Estimates for ideal, clean interfaces

surrogate r2SCAN+rVV10 gives P63/mmc La(0001) on I4/mmm NbGa3(101) an interface separation energy of 3 J/m².
surrogate r2SCAN+rVV10 gives rhombohedral Ni₃C(112̄3) grown on cubic Nb₃Ge(100) an interface separation energy of 4.46 J/m².
surrogate r2SCAN+rVV10 gives tetragonal K₂PdCl₄(001) grown on monoclinic BiVO₄(010) an interface separation energy of 0.25 J/m².
surrogate r2SCAN+rVV10 gives cubic FeCo(110) grown on cubic SrHg(100) an interface separation energy of 2.28 J/m².
surrogate r2SCAN+rVV10 predicts that Na(110) on TiO2(100) (rutile structure) (remark: this method failed a lab check: a work of adhesion's change between two substrates) has a work of interfacial separation per unit area of 1.15 J/m².
surrogate r2SCAN+rVV10 predicts that Pm-3n Nb3Ge(110) on R-3m KPrS2(10-14) (remark: this method failed a lab check: work of separation) has an interface separation energy of 1.42 J/m².
surrogate r2SCAN+rVV10 gives Pnnm CaCl2(110) on P63/mmc GaS(0001) an interface separation energy of 0.16 J/m².
surrogate r2SCAN+rVV10 predicts that C49-type TiSi₂(010) covered by Pt(001) (remark: this method has passed no lab check, and failed one on pairs that react) has a work of interfacial separation per unit area of 5.07 J/m².
surrogate r2SCAN+rVV10 predicts that CaMoO₄(112) covered by Pt₃Sn(111) (remark: this method failed a lab check: a work of adhesion's change between two substrates) has a work of interfacial separation per unit area of 0.66 J/m².
surrogate r2SCAN+rVV10 predicts that Fd-3m ZrW2(100) on Fm-3m SrTe(100) (remark: this method failed a lab check: work of separation) has an interface separation energy of 1.34 J/m².
surrogate r2SCAN+rVV10 gives cubic YH₂(111) grown on cubic LaRu₂(111) an interface separation energy of 1.52 J/m².
surrogate r2SCAN+rVV10 predicts that MoC(101̄1) covered by Ga(010) (remark: this method has passed no lab check, and failed one on pairs that react) has a work of interfacial separation per unit area of 2.85 J/m².
surrogate r2SCAN+rVV10 gives Pnma Pt3Ge2(101) on Pnnm Bi2O2S(021) (remark: this method failed a lab check: work of separation) an interface separation energy of 0.94 J/m².
surrogate r2SCAN+rVV10 predicts that tetragonal MgF₂(101) grown on ilmenite-type CaSnO₃(0001) has an interface separation energy of 0.7 J/m².
surrogate r2SCAN+rVV10 gives B2 ErMg(110) grown on α-Pt₂Si(100) an interface separation energy of 3.63 J/m².
surrogate r2SCAN+rVV10 gives B₂₇-TiB(001) grown on trigonal Te(101̄0) (remark: this method failed a lab check: work of separation) an interface separation energy of 2.39 J/m².
surrogate r2SCAN+rVV10 predicts that orthorhombic PtSi(011) grown on oP₁₀-CrB₄(100) has an interface separation energy of 3.98 J/m².
surrogate r2SCAN+rVV10 predicts that P-31c Ti3O(0001) on Cmce Bi2TeO6(110) (remark: this method failed a lab check: work of separation) has an interface separation energy of 7.31 J/m².
surrogate r2SCAN+rVV10 predicts that cubic KCl(100) grown on tetragonal BaWO₄(001) has an interface separation energy of 0.31 J/m².
surrogate r2SCAN+rVV10 predicts that PtSi(011) covered by Pt(001) (remark: this method has passed no lab check, and failed one on pairs that react) has a work of interfacial separation per unit area of 4.04 J/m².
surrogate r2SCAN+rVV10 gives Pnnm FeAs2(001) on Fm-3m SnF3(111) an interface separation energy of 0.77 J/m².
surrogate r2SCAN+rVV10 gives C2/m NbSb2(20-1) on P-62m Pd2Si(11-21) an interface separation energy of 1.88 J/m².
surrogate r2SCAN+rVV10 gives tetragonal Pd₄S(001) grown on body-centered tetragonal In(001) an interface separation energy of 3.22 J/m².
surrogate r2SCAN+rVV10 predicts that tetragonal TiAl(101) grown on cubic ZrO₂(110) (remark: this method failed a lab check: work of separation) has an interface separation energy of 1.93 J/m².
surrogate r2SCAN+rVV10 predicts that Sr-terminated SrHfO₃(010) covered by Os(0001) (remark: this method failed a lab check: a work of adhesion's change between two substrates) has a work of interfacial separation per unit area of 0.93 J/m².
surrogate r2SCAN+rVV10 gives I41/amd Sn(100) on P63/mmc YCuO2(11-22) (remark: this method failed a lab check: work of separation) an interface separation energy of 0.84 J/m².
surrogate r2SCAN+rVV10 gives Pm-3m NbIr3(110) on Pm-3m Ba3SnO(110) an interface separation energy of 2.12 J/m².
surrogate r2SCAN+rVV10 predicts that cubic PrB₆(111) grown on hexagonal Hf₂S(0001) has an interface separation energy of 3.52 J/m².
surrogate r2SCAN+rVV10 predicts that β′-NbRu(101) grown on monoclinic Pd₅B₂(100) has an interface separation energy of 3.86 J/m².
surrogate r2SCAN+rVV10 predicts that cubic Fe(100) grown on β-W(100) has an interface separation energy of 4.99 J/m².
surrogate r2SCAN+rVV10 gives cubic Fe(110) grown on cubic CoSi(111) an interface separation energy of 4.07 J/m².
surrogate r2SCAN+rVV10 predicts that P6222 NbSi2(0001) on P63/mmc Er(0001) has an interface separation energy of 3.3 J/m².